ML estimates for known or invented materials (not simulated directly)

ML-r2SCAN+rVV10 predicts that a hexagonal Li3P(0001)/tetragonal InGaSb2(100) [zincblende (110)] junction (remark: this method failed a lab check) has a work of separation of 0.53 J/m².

ML-r2SCAN+rVV10 predicts that a SiC(100) (F-43m)/cubic FeSi(100) junction (remark: this method failed a lab check) has a work of separation of 4.77 J/m².

ML-r2SCAN+rVV10 predicts that a cubic ZnSe(110)/wolframite-type ZnWO4(110) junction (remark: this method failed a lab check) has a work of separation of 0.45 J/m².

ML-r2SCAN+rVV10 gives a hexagonal Nb5N6(10-10)/tetragonal CuGaSe2(110) junction (remark: this method failed a lab check) a work of separation of 1.98 J/m².

ML-r2SCAN+rVV10 gives a hexagonal WC(10-10)/AcAu(101) (P4/mmm) junction (remark: this method failed a lab check) a work of separation of 2.77 J/m².

ML-r2SCAN+rVV10 gives an orthorhombic SrZnO2(001)/rhombohedral BiFeO3(11-20) junction (remark: this method failed a lab check) a work of separation of 2.27 J/m².

ML-r2SCAN+rVV10 predicts that a tetragonal LaCuOSe(100)/hexagonal SrAgP(10-14) junction, lattice match 2 (remark: this method failed a lab check) has a work of separation of 1.05 J/m².

ML-r2SCAN+rVV10 gives a cubic BaF2(111)/cubic BaTe(100) junction (remark: this method failed a lab check) a work of separation of 0.44 J/m².

ML-r2SCAN+rVV10 predicts that R-3m SrCN2(01-12) on Cmcm CaPtO3(110) (remark: this method failed a lab check) has a work of separation of 1.48 J/m².

ML-r2SCAN+rVV10 gives a CrB-type NiB(010)/cubic BaS(100) junction (remark: this method failed a lab check) a work of separation of 0.85 J/m².

ML-r2SCAN+rVV10 gives a monoclinic V2O5(001)/MoS3(001) (P2_1/m) junction (remark: this method failed a lab check) a work of separation of 0.35 J/m².

ML-r2SCAN+rVV10 predicts that a t-ZrO2(100)/hexagonal close-packed Os(0001) junction, lattice match 2 (remark: this method failed a lab check) has a work of separation of 1.88 J/m².

ML-r2SCAN+rVV10 gives a hexagonal NbN(10-10)/H-phase Ti2AlN(10-10) junction, lattice match 2 (remark: this method failed a lab check) a work of separation of 1.99 J/m².

ML-r2SCAN+rVV10 predicts that P63/mmc Mg(10-10) on Cm AlGa3N4(010) [wurtzite (11-20)] (remark: this method failed a lab check) has a work of separation of 1.74 J/m².

ML-r2SCAN+rVV10 gives a rhombohedral RbTbSe2(0001)/cubic CsH(100) junction (remark: this method failed a lab check) a work of separation of 0.30 J/m².

ML-r2SCAN+rVV10 gives a cubic ZnS(110)/SnSe(010) (Cmcm) junction (remark: this method failed a lab check) a work of separation of 0.32 J/m².

ML-r2SCAN+rVV10 gives Pm-3m VIr3(100) on P4/mmm TiAlN2(001) [rock salt (100)] (remark: this method failed a lab check) a work of separation of 4.39 J/m².

ML-r2SCAN+rVV10 gives a cubic KHgF3(100)/cubic Mg2Sn(111) junction (remark: this method failed a lab check) a work of separation of 2.93 J/m².

ML-r2SCAN+rVV10 gives a cubic TiN(100)/orthorhombic InS(010) junction (remark: this method failed a lab check) a work of separation of 1.02 J/m².

ML-r2SCAN+rVV10 predicts that a hexagonal TaB2(10-12)/cubic KCl(100) junction (remark: this method failed a lab check) has a work of separation of 0.67 J/m².

ML-r2SCAN+rVV10 predicts that a rhombohedral LaSb5O12(10-14)/cubic ZnSe(110) junction (remark: this method failed a lab check) has a work of separation of 0.71 J/m².

ML-r2SCAN+rVV10 gives an orthorhombic IrSi(101)/hexagonal CdS(0001)A junction (remark: this method failed a lab check) a work of separation of 1.39 J/m².

ML-r2SCAN+rVV10 gives a hexagonal Cr2AlC(0001)/monoclinic Pb2O3(100) junction (remark: this method failed a lab check) a work of separation of 3.30 J/m².

ML-r2SCAN+rVV10 predicts that a face-centered cubic Pt(111)/cubic PbSe(110) junction, lattice match 2 (remark: this method failed a lab check) has a work of separation of 1.73 J/m².

ML-r2SCAN+rVV10 predicts that a tetragonal LuVO4(100)/rhombohedral Bi2Te3(0001) junction (remark: this method failed a lab check) has a work of separation of 0.29 J/m².

ML-r2SCAN+rVV10 gives an orthorhombic Ru4Si3(001)/orthorhombic Cu3Ge(001) junction (remark: this method failed a lab check) a work of separation of 2.95 J/m².

ML-r2SCAN+rVV10 gives an AlB2-type ThNi2(10-11)/tetragonal AgInSe2(103) junction (remark: this method failed a lab check) a work of separation of 2.14 J/m².

ML-r2SCAN+rVV10 gives a rhombohedral Ba3As2O8(01-15)/SiC(100) (F-43m) junction, lattice match 2 (remark: this method failed a lab check) a work of separation of 2.31 J/m².

ML-r2SCAN+rVV10 predicts that a tetragonal BiOF(001)/tetragonal BaSrTi2O6(110) [perovskite (100)] junction (remark: this method failed a lab check) has a work of separation of 1.19 J/m².

ML-r2SCAN+rVV10 predicts that a B35 CoSn(10-10)/low-pressure Mg3BN3(10-12) junction (remark: this method failed a lab check) has a work of separation of 1.84 J/m².

ML-r2SCAN+rVV10 gives a hexagonal Hf5Al3N(10-10)/tetragonal CuGaS2(110) junction (remark: this method failed a lab check) a work of separation of 2.02 J/m².

ML-r2SCAN+rVV10 predicts that R-3c LaCuO3(10-14) on Fm-3m NdSb(100) (remark: this method failed a lab check) has a work of separation of 2.88 J/m².